# Surrogate-model predictions for known or invented materials

ML-HSE06+SOC run on Al0.75Ga0.25As0.875P0.125/AlP heterojunction, pseudomorphic on Cd0.625Mg0.375S(110) (remark: this method failed a lab check) finished: hole barrier from the first layer into the second = 0.4 eV